# Estimates from a network trained on simulations (not simulated directly)

PtS2F (space group C2/m) | ML-r²SCAN+rVV10 | maximum ωLO(Γ): 559 cm-1
Sn5SeS4 (space group Cmc21) | ML-DFT-r2SCAN | maximum ωLO(Γ): 287 cm-1
RbYSe2 (space group R-3m) | ML-r²SCAN+rVV10 | maximum ωLO(Γ): 227 cm-1
RbNaTe (space group Pnma) | ML-r²SCAN+rVV10 | maximum ωLO(Γ): 182 cm-1
Ca2Mn3O8 (space group C2/m) | ML-r²SCAN+U | maximum ωLO(Γ): 713 cm-1
BaYAuS3 (space group P2_12_12_1) | ML-r²SCAN+rVV10 | maximum ωLO(Γ): 327 cm-1
LiVRhIn (space group F-43m) | ML-DFT-r2SCAN | maximum ωLO(Γ): 390 cm-1
Mg3SbAs (space group Cmc21) | ML-DFT-r2SCAN | maximum ωLO(Γ): 316 cm-1